TaSe$_{3}$ (2L); ML-r2SCAN+rVV10 (remark: this method failed a lab check); W$_{sep}$: 0.381 J m-2